Surrogate-model predictions.

orthorhombic YAlO3(100) grown on cubic CaTe(100) by ML-r2SCAN+rVV10 with HSE06 band edges => barrier height for holes going from the film to the substrate -3.52 eV
hexagonal AlN(11-20) grown on rhombohedral YOF(0001) by ML-r2SCAN+rVV10 with HSE06 band edges => barrier height for holes going from the film to the substrate 1.66 eV
cubic TiPtSn(110) grown on cubic La2O3(110) by ML-r2SCAN+rVV10 with HSE06 band edges => barrier height for holes going from the film to the substrate 3.17 eV
cubic BaS(100) grown on hexagonal CdS(11-20) by ML-r2SCAN+rVV10 with HSE06 band edges => barrier height for holes going from the film to the substrate -0.11 eV